At the ML-DFT-r2SCAN level, Co2B (No. 140) shows a crystal binding energy relative to isolated atoms of 5.33 eV/atom.